crystal, method, remark, valence offset (film less substrate) [eV]
SrHfO3(010) on a Lu2O3(110) substrate, ML-r2SCAN+rVV10 with HSE06 band edges, -, -0.08
KErTe2(10-14) on a Ge(110) substrate, ML-r2SCAN+rVV10 with HSE06 band edges, 4f levels left out, -0.90
P63/mmc WSe2(0001) on I4/mmm Ca4P2O(001), ML-r2SCAN+rVV10 with HSE06 band edges, -, -0.49
MgS(100) on a Bi2O2Se(103) substrate, ML-r2SCAN+rVV10 with HSE06 band edges, -, -0.32
V2O5(001) on a cubic C(100) substrate, ML-r2SCAN+rVV10 with HSE06 band edges, -, -0.83
InGaN2(010) [wurtzite (10-10)] on a CaO(100) substrate, ML-r2SCAN+rVV10 with HSE06 band edges, -, 1.25
PtO2(010) on a Si(100) substrate, ML-r2SCAN+rVV10 with HSE06 band edges, -, -0.95
In2O3(100) on a Sr2Si(100) substrate, ML-r2SCAN+rVV10 with HSE06 band edges, -, -3.10
Ia-3 Lu2O3(100) on P2/c InTaO4(110), ML-r2SCAN+rVV10 with HSE06 band edges, -, 0.87
"Dy2O3(110) on a trigonal SiO2(01-11) substrate, lattice match 2", ML-r2SCAN+rVV10 with HSE06 band edges, 4f levels left out, 1.49
NaI(100) on a MgF2(110) substrate, ML-r2SCAN+rVV10 with HSE06 band edges, -, 4.84
C2/m Al2O3(100) on Cmc21 Al4SiS4(010), ML-r2SCAN+rVV10 with HSE06 band edges, -, -1.08
Bi2O2Se(103) on a CuInSe2(110) substrate, ML-r2SCAN+rVV10 with HSE06 band edges, -, -0.70
orthorhombic MgSnN2(010) on a tetragonal BaTiO3(100) substrate, ML-r2SCAN+rVV10 with HSE06 band edges, -, 0.87
cubic GeTe(100) on a Mg2Ge(111) substrate, ML-r2SCAN+rVV10 with HSE06 band edges, -, 0.10
BaCu2O2(100) on an As2Te3(001) substrate, ML-r2SCAN+rVV10 with HSE06 band edges, -, -0.47
Ag2GeO3(011) on a SnO2(100) substrate, ML-r2SCAN+rVV10 with HSE06 band edges, -, 1.67
Fm-3m KI(100) on F-43m AlSb(100), ML-r2SCAN+rVV10 with HSE06 band edges, -, -2.52
"BaNiO3(10-10) on a Ca3BN3(110) substrate, lattice match 2", ML-r2SCAN+rVV10 with HSE06 band edges, -, -2.70
P-3m1 Ba5Nb4O15(0001) on P63mc CdSe(10-10), ML-r2SCAN+rVV10 with HSE06 band edges, -, -1.49
I41/amd BaCu2O2(001) on Fd-3m ZnAl2O4(100), ML-r2SCAN+rVV10 with HSE06 band edges, -, 2.62
Cmcm CaSO4(100) on F-43m TiPtGe(110), ML-r2SCAN+rVV10 with HSE06 band edges, -, -4.61
TlBr(110) on a BaB2Se6(001) substrate, ML-r2SCAN+rVV10 with HSE06 band edges, -, 0.14
P-3m1 MgBr2(0001) on P-4m2 Si3Ge(112) [diamond structure (110)], ML-r2SCAN+rVV10 with HSE06 band edges, -, -2.85
CsPbCl3(110) on a GdTaO4(001) substrate, ML-r2SCAN+rVV10 with HSE06 band edges, 4f levels left out, 2.71
ScAlN2(010) [wurtzite (10-10)] on a CaF2(111) substrate, ML-r2SCAN+rVV10 with HSE06 band edges, -, 5.19
VFeSb(110) on a BaHBr(001) substrate, ML-r2SCAN+rVV10 with HSE06 band edges, -, 2.14
"CaS(100) on a cubic PbTiO3(110) substrate, lattice match 2", ML-r2SCAN+rVV10 with HSE06 band edges, -, 0.99
"SnSe(100) (Pnma) on a WSe2(0001) substrate, lattice match 2", ML-r2SCAN+rVV10 with HSE06 band edges, -, 0.43
Zn2SnO4(100) [spinel (110)] on a rhombohedral BaTiO3(11-20) substrate, ML-r2SCAN+rVV10 with HSE06 band edges, -, 0.30
PtS2(0001) on a CuBSe2(110) substrate, ML-r2SCAN+rVV10 with HSE06 band edges, -, -0.19
"Fm-3m LiI(110) on Fm-3m HfO2(110), fit 3", ML-r2SCAN+rVV10 with HSE06 band edges, -, 1.78